C₁₀H₆N₂O₄S (space group P-1) by ML-r2SCAN+rVV10 → estimated band gap 1.92 eV
Ir₂KB₂ (space group I4/mmm) by ML-r²SCAN → estimated band gap 0.00 eV
CaAgZn4 (space group F-43m) by ML-r²SCAN → estimated band gap 0.00 eV
SnAuNb₄B₂ (space group P-6m2) by ML-r²SCAN → estimated band gap 0.00 eV
Mg4BeS5 (space group R3m) by ML-r2SCAN+rVV10 → estimated band gap 3.58 eV
In₃Rh₂Zr₂ (space group R-3m) by ML-r²SCAN → estimated band gap 0.00 eV
Ba3Sn2P4 (space group C2/c) by ML-r2SCAN+rVV10 → estimated band gap 0.95 eV
SnMn2Br6 (space group P-31m) by ML-r2SCAN+U+rVV10 → estimated band gap 3.04 eV
AuScSi₂ (space group P4/nmm) by ML-r²SCAN → estimated band gap 0.00 eV
GaPtNiSc (space group P-3m1) by ML-r²SCAN → estimated band gap 0.00 eV
CaB₂C₂ (space group Cmce) by ML-r²SCAN → estimated band gap 0.64 eV
GaBa₂F₇ (space group P2/m) by ML-r²SCAN → estimated band gap 7.01 eV
Sc₅AuTe₈ (space group F-43m) by ML-r2SCAN+rVV10 → estimated band gap 0.72 eV
RhHoSb (space group Pnma) by ML-r²SCAN (remark: 4f levels left out) → estimated band gap 0.00 eV
AuBi₄Al₃ (space group Cmmm) by ML-r²SCAN → estimated band gap 0.00 eV
Hg₂AgSr₃F₁₈ (space group P-1) by ML-r²SCAN → estimated band gap 0.65 eV